Estimates for ideal, clean interfaces

Formula  Method  Remark  Work of separation [J/m²]
LaSb(100) (Fm-3m) grown on NiB(010) (Cmcm)  ML-estimated r2SCAN+rVV10  -  1.7
W2B(101) (I4/mcm) grown on TaO2(110) (P42/mnm)  ML-estimated r2SCAN+rVV10  -  2.6
RuAl(100) (Pm-3m) grown on BaMoO3(110) (Pm-3m)  ML-estimated r2SCAN+rVV10  -  2.6
Cu2GeSe3(010) (Cc) grown on BaSiN2(010) (Cmce)  ML-estimated r2SCAN+rVV10  -  0.6
Os(10-10) (P63/mmc) grown on BaSb2O6(11-20) (P-31m)  ML-estimated r2SCAN+rVV10  this method failed a lab check: work of separation  2.1
interface between Cr(110) and TaN-terminated ε-TaN-type TaN(0001)  ML-estimated r2SCAN+rVV10  this method has passed no lab check, and failed one on pairs that react  3.6
ThO2(110) (Fm-3m) grown on SrZrO3(001) (Pnma)  ML-estimated r2SCAN+rVV10  -  1.4
RuAl(110) on TaB(101) (CrB structure)  ML-estimated r2SCAN+rVV10  this method has passed no lab check, and failed one on pairs that react  4.1